Surrogate-model predictions

[ML-HSE06] zinc-blende GaP (F-43m), Cl on P's site next to interstitial Co (remark: shallow levels aren't counted): ε(+1/0) referenced to the valence band edge = 1.79 eV
[ML-estimated HSE06] zinc-blende GaAs (F-43m), Mo_Ga-Zr_Ga complex: binding energy evaluated at the valence band's top = -0.38 eV
[ML-HSE06] diamond-cubic Ge (Fd-3m), complex of P at a site normally held by Ge and the Ag-on-Ge substitution at nearest-neighbour separation: binding energy (attraction positive) for Ag_Ge(-1) + P_Ge(+1) → Ag_Ge–P_Ge(0) = 0.87 eV
[ML-estimated HSE06] α-quartz SiO2, substitutional B on the Si sublattice paired with a Nb_Si substitution (remark: shallow levels aren't counted): thermodynamic 0/-1 level above the valence band = 5.61 eV
[ML-predicted HSE06] diamond, K interstitial and an extra H atom between lattice sites side by side (remark: shallow levels aren't counted): thermodynamic charge transition level (+2/+1) from the valence band = 0.53 eV
[ML-predicted HSE06] silicon, Pd substituting for Si paired with a Pd_Si substitution (remark: shallow levels aren't counted): transition level above valence band (+1/0) = 0.27 eV
[ML-predicted HSE06] fluorite CeO2, single C interstitial with substitutional N on the O site as its nearest neighbour: pair binding energy (N_O(+3) + C_i(+4) → N_O–C_i(+7)) = -0.86 eV
[estimated r2SCAN] GaN (P63mc), vacancy-mediated Ta_Ga (V_Ga partner) in charge state -1, wurtzite: migration barrier = 2.59 eV